Surrogate-model predictions for known or invented materials:

ML-DFT (r2SCAN) gives ZnCuRhSc (F-43m, No. 216) a reflectance at 450 nm of 44 %.
ML-DFT (r2SCAN) gives PdN6O14 (P21/c, No. 14) a polaron binding energy E_pol (electron) of 250 meV.